Sr₂₄V₁₅O₆₀(AsO₄) [R3m] by ML-r²SCAN => electron effective mass 14.4 m_e
Ba₁₁Al₄Zr₃ [Fm3̄m] by ML-r²SCAN => formation energy -0.05 eV/atom
SrTaO₂N [Cc] by ML-r²SCAN => electronic permittivity 6.28
cubic C (111)/SrMg₂As₂ (0001) junction by ML-r²SCAN+rVV10 with HSE06 band edges => valence offset (film less substrate) -0.13 eV
a-Ni–Zr–Co (77 at.% Ni, 16 at.% Zr and 7 at.% Co) by ML-r²SCAN (remark: a learned potential made the glass) => density 8.62 g/cm³
melt-quenched amorphous SiMgLaAlOx (Si:Mg:La:Al = 70:11:10:9) by an ML model of a learned potential => density 2.77 g/cm³
BiO₂ (100)/SiC₂N₄ (111) junction by ML-r²SCAN+rVV10 with HSE06 band edges => valence offset (film less substrate) -0.21 eV
melt-quenched amorphous AlSiTiBOx (Al:Si:Ti:B = 40:30:20:10) by ML-r²SCAN+rVV10 (remark: a learned potential made the glass) => Young's modulus 91 GPa
melt-quenched amorphous Ge–Sb–Te–Se (21 at.% Ge, 11 at.% Sb, 41 at.% Te and 27 at.% Se) by ML-r²SCAN+rVV10 (remark: a learned potential made the glass) => density 5.14 g/cm³
Mn₆V₅Ge₂Pd₁₅Rh₄ [C2/m] by ML-r²SCAN, quasi-harmonic to first order => mean linear thermal expansion at 300 K by r2SCAN 12.0 10⁻⁶/K
CoRh₂ [Pnma], neutral V_Co defect, Co-rich by ML-r²SCAN => formation energy 1.69 eV
Fe₃CdSe₄ [R3̄m] by ML-r²SCAN+rVV10 => bulk modulus 71 GPa
In₀.₀₆₂₅Ga₀.₉₃₇₅As₀.₆₂₅P₀.₃₇₅–In₀.₁₂₅Al₀.₆₂₅Ga₀.₂₅As heterointerface, strained to Zn₀.₇₅Cd₀.₂₅Se (001) by ML-HSE06 with spin–orbit coupling (remark: this method failed a lab check) => hole barrier from the first layer into the second 0.29 eV
TiPd2Zn [I4/mmm], (110) surface by ML-r²SCAN => work function 4.28 eV
Ca4ScCo7B4Rh4 [P-31m] by ML-r²SCAN => formation energy -0.30 eV/atom
Zn₇Si₇Ni₇As [P2₁/c] by ML-r²SCAN => bulk modulus 138 GPa